Estimated by a model fitted to DFT

- Sc2O3 (space group Ia-3), Mn migration by the interstitial mechanism, bixbyite, charge 0: ML-r²SCAN migration barrier 0.72 eV
- orthorhombic hafnium oxide (HfO2) (space group Pca2_1, No. 29), defect pair of La substituting for Hf and Na substituting for Hf: estimated HSE (remark: shallow levels aren't counted) (2−/4−) charge transition level above the VBM 1.91 eV
- Si (space group Fd-3m), Sb migration by the vacancy mechanism, diamond-cubic, on Si's site, paired with a vacancy of Si, charge 0: ML-predicted r²SCAN migration barrier 1.29 eV
- monoclinic IGZO (InGaZnO4) (space group P2/m, No. 10), defect pair of Al substituting for Ga and B substituting for Zn, atomically ordered alloy: ML-predicted HSE pairing energy for Al_{Ga}× + B_{Zn}• ⇌ (Al_{Ga}-B_{Zn})• (positive if bound) 0.03 eV
- monoclinic zirconia, Ti_{i} migration, +3 charge state: estimated HSE migration barrier 2.4 eV
- 4H-silicon carbide, defect pair of a vacancy on the C sublattice and a Cr interstitial: surrogate HSE pairing energy for V_{C}× + Cr_{i}• ⇌ (V_{C}-Cr_{i})• (positive if bound) 2.9 eV
- diamond-cubic germanium (space group Fd-3m, No. 227), defect pair of a substitutional Al atom and a Cr interstitial: ML-predicted HSE pairing energy for neutral pair from neutral constituents (positive if bound) 1.3 eV
- MgO (space group Fm-3m), P on O's site next to Ti on Mg's site: estimated HSE pairing energy for P_{O}′ + Ti_{Mg}• ⇌ (P_{O}-Ti_{Mg})× (positive if bound) 1.4 eV
- α-SnO (space group P4/nmm), Mn on Sn's site next to interstitial Cl: surrogate HSE pairing energy for Fermi level at the conduction band minimum (positive if bound) 0.56 eV
- wurtzite gallium nitride, defect pair of Mg substituting for Ga and a C interstitial: estimated HSE pairing energy for neutral pair from neutral constituents (positive if bound) 2.79 eV
- theta-alumina, defect pair of K substituting for Al and a Mn interstitial: ML-HSE pairing energy for K_{Al}× + Mn_{i}•• ⇌ (K_{Al}-Mn_{i})•• (positive if bound) 2.21 eV
- monoclinic ordered Hf0.5Zr0.5O2 (space group Pc, No. 7), defect pair of Mn substituting for Hf and Ti substituting for Hf, atomically ordered alloy: ML-HSE pairing energy for Mn_{Hf}× + Ti_{Hf}× ⇌ (Mn_{Hf}-Ti_{Hf})× (positive if bound) 0.12 eV
- CuAu-I ordered In0.5Ga0.5As, defect pair of Na substituting for In and Nb substituting for In, atomically ordered alloy: ML-HSE pairing energy for Na_{In}′′ + Nb_{In}•• ⇌ (Na_{In}-Nb_{In})× (positive if bound) 1.12 eV
- zinc-blende ZnS, defect pair of Ca substituting for Zn and a Li interstitial: surrogate HSE (remark: shallow levels aren't counted) (+/−) charge transition level above the VBM 3.17 eV
- 2H-aluminum nitride, aluminum divacancy: surrogate HSE (remark: shallow levels aren't counted) (2−/3−) charge transition level above the VBM 3.07 eV
- rhombohedral LaAlO3 (space group R-3c), Be on Al's site next to Na on La's site: estimated HSE pairing energy for Fermi level at the conduction band minimum (positive if bound) -0.29 eV
- rutile germanium dioxide, Sb_{i} migration, +5 charge state: estimated r²SCAN migration barrier 2.1 eV
- sinoite (disilicon dinitride oxide), defect pair of a H interstitial and a Mn interstitial: estimated HSE (remark: shallow levels aren't counted) (2+/+) charge transition level above the VBM 2.07 eV
- ZB gallium arsenide, defect pair of C substituting for Ga and a H interstitial: surrogate HSE pairing energy for C_{Ga}• + H_{i}′ ⇌ (C_{Ga}-H_{i})× (positive if bound) 2.06 eV
- zinc-blende SiGe (space group F-43m), N on Ge's site next to interstitial Na, an ordered alloy: surrogate HSE (remark: shallow levels aren't counted) (+/0) charge transition level above the VBM 0.1 eV
- 2H-MoS2 (space group P63/mmc), Ta on Mo's site next to interstitial Cu: surrogate HSE pairing energy for neutral pair from neutral constituents (positive if bound) 1.7 eV
- β-Si3N4 (space group P63/m), Re on Si's site next to S on N's site: ML-estimated HSE (remark: shallow levels aren't counted) (2+/+) charge transition level below the CBM 3.98 eV
- diamond-cubic carbon, Bi_{i} migration, -1 charge state: ML-predicted r²SCAN migration barrier 5.85 eV
- α-quartz SiO2 (space group P3221), Na on Si's site next to Zr on Si's site: estimated HSE (remark: shallow levels aren't counted) (0/−) charge transition level above the VBM 1.77 eV
- antiferrodistortive strontium titanate, defect pair of Na substituting for Sr and P substituting for Ti: surrogate HSE pairing energy for Na_{Sr}′ + P_{Ti}• ⇌ (Na_{Sr}-P_{Ti})× (positive if bound) 0.01 eV
- zinc-blende AlAs (space group F-43m), interstitial F next to interstitial Mn: surrogate HSE pairing energy for Fermi level at the valence band maximum (positive if bound) -0.05 eV
- monoclinic gallium oxide, defect pair of Si substituting for Ga and Te substituting for O: estimated HSE (remark: shallow levels aren't counted) (7+/5+) charge transition level below the CBM 3.92 eV
- rhombohedral lithium tantalate, Pt_{i} migration, +2 charge state: ML-estimated r²SCAN migration barrier 2.14 eV
- ceria (CeO2) (space group Fm-3m), In on Ce's site next to Sr on Ce's site: ML-HSE pairing energy for neutral pair from neutral constituents (positive if bound) 0.98 eV
- bixbyite indium oxide (space group Ia-3, No. 206), defect pair of Be substituting for In and Si substituting for In: estimated HSE pairing energy for Be_{In}× + Si_{In}• ⇌ (Be_{In}-Si_{In})• (positive if bound) 0.72 eV
- zinc-blende indium phosphide (space group F-43m, No. 216), defect pair of Sn substituting for In and a Li interstitial: estimated HSE pairing energy for Sn_{In}• + Li_{i}• + 2 e⁻ ⇌ (Sn_{In}-Li_{i})× (positive if bound) -0.3 eV
- 2H-tungsten diselenide, defect pair of B substituting for W and Li substituting for W: ML-estimated HSE pairing energy for B_{W}′′ + Li_{W}′ ⇌ (B_{W}-Li_{W})′′′ (positive if bound) 0.3 eV